Compound  Symmetry  Case  Theory  Remark  Result
Y2BiGaO7  P-1  (1-10) surface, from the bulk band edges  ML-DFT-r2SCAN  -  ionization energy 6.85 eV
Pnnm PtO2(010) on P41212 TeO2(101)  -  -  ML-r2SCAN+rVV10 with HSE06 band edges  -  valence-band edge of PtO$_{2}$ above that of TeO$_{2}$ 0.29 eV
monolayer MoTe$_{2}$ supported on Al(111)  -  -  ML-r2SCAN+rVV10 with HSE06 band edges  this method failed a lab check  Schottky barrier Φ$_{n}$ 0.45 eV
La$_{4}$Rh$_{3}$/AlN(000-1) Schottky contact  -  -  ML-r2SCAN with HSE06 band edges  this method failed a lab check  Schottky barrier Φ$_{n}$ 2.76 eV